## Sn (101)/PtTe2 monolayer
ML-r2SCAN+rVV10 results
W_ad (unrelaxed): 0.53 J/m^2

## IrTe2/GaTe monolayer
ML-r2SCAN+rVV10 results
W_ad (unrelaxed): 0.27 J/m^2

## In (101)/WS2 monolayer
ML-r2SCAN+rVV10 results
W_ad (unrelaxed): 0.40 J/m^2

## monolayer TiS3 on ZrN(100)
ML-r2SCAN+rVV10 results
W_ad (unrelaxed): 2.78 J/m^2

## CoSi2 (111)/WSi2N4 monolayer
ML-r2SCAN+rVV10 results
W_ad (unrelaxed): 0.34 J/m^2

## monolayer WS2 on CuZn(110)
ML-r2SCAN+rVV10 results
W_ad (unrelaxed): 0.53 J/m^2

## monolayer WSSe (S side down) on Pd(111)
ML-r2SCAN+rVV10 results
W_ad (unrelaxed): 1.32 J/m^2

## TaSe2/BiOCl monolayer
ML-r2SCAN+rVV10 results
W_ad (unrelaxed): 0.22 J/m^2